Neural-network predictions for possibly hypothetical materials (not first-principles results).

We ran ML-DFT-HSE06 on a N atom occupying a S lattice site in MgIn2SeS3 (P312) (remark: further charges may be stable) and found that its (0/-) charge transition level above the VBM is 0.83 eV.
We ran ML-DFT-HSE06 on CsSc(SO4)2 (P-3m1) and found that its estimated bandgap is 6.08 eV.
When a N atom occupying an O lattice site in BaSi4O9 (P321) is calculated with ML-DFT-HSE06 (remark: further charges may be stable), the (0/-) charge transition level above the VBM is 2.43 eV.
When hexagonal NdGa2(0001) grown on trigonal HfS2(0001) is calculated with ML-r²SCAN+rVV10 (remark: this method failed a lab check), the ideal work of separation (W_sep) is 2.03 J/m^2.